Crystal  Method  Remark  Work of separation W$_{sep}$ [J/m^2]
AgAlO$_2$(11$\bar{2}$0) covered by t-HfO$_2$(001)  ML-r2SCAN+rVV10  this method failed a lab check  1.55
ZnSb(001) covered by YCu$_5$(11$\bar{2}$1)  ML-r2SCAN+rVV10  this method failed a lab check  1.88